Estimated by a model fitted to DFT

## tungsten(110)/olivine-type beryllium aluminate (101)
surrogate r2SCAN+rVV10 results
remark: this method failed a lab check: a work of adhesion's change between two substrates
work of separation: 2.09 J/m²

## Pm-3m SrTiO3(110) on F-43m BeS(110)
surrogate r2SCAN+rVV10 results
work of separation: 1.6 J/m²

## I4/mcm Zr2Ni(110) on an I-42d silver indium telluride (001) substrate
surrogate r2SCAN+rVV10 results
remark: this method failed a lab check: work of separation
work of separation: 2.79 J/m²

## Fm-3m erbium antimonide (100) on a F-43m zinc sulfide (100) substrate
surrogate r2SCAN+rVV10 results
remark: this method failed a lab check: work of separation
work of separation: 0.81 J/m²

## Cmcm NbB(010) on P42/mnm SnO2(110)
surrogate r2SCAN+rVV10 results
remark: this method failed a lab check: work of separation
work of separation: 3.46 J/m²

## P6/mmm titanium diboride (10-11) on a P-1 In4Sn3O12(001) substrate
surrogate r2SCAN+rVV10 results
remark: this method failed a lab check: work of separation
work of separation: 2.85 J/m²

## Fm-3m gold(110) on a F-43m gallium arsenide (100) substrate
surrogate r2SCAN+rVV10 results
remark: this method failed a lab check: work of separation
work of separation: 1.74 J/m²

## P63/mmc Hf2S(10-12) on Fm-3m Au(110)
surrogate r2SCAN+rVV10 results
work of separation: 3.78 J/m²

## C2/c magnesium metagermanate (110) on an Immm LiC(011) substrate
surrogate r2SCAN+rVV10 results
work of separation: 0.74 J/m²

## P21/m Nb2Se3(10-1) on a Cmc21 HfGeTe4(010) substrate
surrogate r2SCAN+rVV10 results
remark: this method failed a lab check: work of separation
work of separation: 0.25 J/m²

## R-3c ZnCO3(10-14) on P42/mnm MgF2(100)
surrogate r2SCAN+rVV10 results
work of separation: 0.7 J/m²

## Fm-3m lutetium monosulfide (100) on a R-3c LaCuO3(01-12) substrate
surrogate r2SCAN+rVV10 results
work of separation: 6.55 J/m²